Note: every value here is a machine-learned estimate of the named method's result; none was calculated or measured. Some random noise has been added.

The ML-estimated HSE06 functional places the pairing energy (isolated neutral defects minus neutral pair, positive if bound) for a pair of adjacent defects in GaSb (F-43m) comprising Sr at a site normally held by Ga and a vacancy on the Sb sublattice at 2.76 eV.
Applied to the Li-on-Si substitution next to the W-on-Si substitution in SiGe, ML-estimated HSE06 gives the neutral-state binding energy as 0.74 eV.
Within ML-estimated r2SCAN+rVV10, the relaxed work of separation for an overlayer of Pd(001) on rutile-type IrO2(110) with 3.0 atoms of O per square nanometre at the buried interface (remark: this method has passed no lab check, and failed one on pairs that react) comes to 2.4 J/m².
Our ML-estimated r2SCAN estimate of the best-site segregation energy (interface minus semiconductor interior) for Li at an interstitial site sitting between the SrSi (relaxed from COD 1538529) film and the Ge(001) surface (remark: an idealized interface) is about -0.7 eV.
Here the binding energy of the added interstitial for the defect in silicon made by adding one Ta atom in an interstitial position to a single Ga4V defect (remark: all defects neutral) is given by ML-estimated HSE06 as 2.1 eV.
For the TiN(001)/B-ended MgB2(0001) (aluminium diboride structure) junction incorporating Ti at an areal density of 4.1 nm^-2 (remark: not checked against measurements), the relaxed work of separation at the ML-estimated r2SCAN level of theory is 1.2 J/m2.
The entry for Al on the Si sublattice at the buried interface of RhO2-covered Si(110) (remark: an idealized interface) records the ML-estimated r2SCAN solute segregation energy (energy with the dopant at its preferred interface site less that with it in the semiconductor) as about -0.74 eV.
ML-estimated HSE06 overall cluster binding energy (all species neutral, positive when more stable than the fully separated parts) for a vacancy whose nearest neighbours include one Sb and two Te in silicon: about 6.99 eV.
The predicted segregation energy for S at an interstitial site at the interface of SiGe(110) with an overlayer of NbSi2 (remark: an idealized interface), using ML-estimated r2SCAN, is -2.32 eV.
This section concerns a pair of adjacent defects in AlN (P63mc) comprising Mo on the Al sublattice and Cr on the Al sublattice, whose pair binding strength (energy by which the neutral pair lies below its separate neutral constituents) in ML-estimated HSE06 is about 0.6 eV.
The ML-estimated r2SCAN number for the relaxed film-substrate work of separation of the interface between Ir(111) and B-ended TiB2(0001) (aluminium diboride structure) containing 3/4 ML of F (remark: not checked against measurements) is 0.3 J/m².
Note on germanium containing an extra H atom between lattice sites attached to a vacancy whose nearest neighbours include four P (remark: all defects neutral): binding energy of the added interstitial with ML-estimated HSE06 is 1.8 eV.
For the nearest-neighbour pair of vanadium substituting for Zn and one Ta atom in an interstitial position in ZnO, the ML-estimated HSE06 pair dissociation energy (energy needed to split the neutral pair into isolated neutral defects) is about 0.15 eV.
